Machine-learning estimates, not calculations

formula & system & functional & migration barrier [eV] \\
\hline
tetragonal ZrO2 & +1 state of Ni in interstitial configuration & surrogate r2SCAN & 1.75 \\